Surrogate-model predictions

1. monoclinic ZrO2 [P21/c], one Ag atom in place of a host Zr atom as a nearest neighbour of substitutional Zn on the Zr site: ML-estimated HSE06 complex binding energy for total charge +1 0.9 eV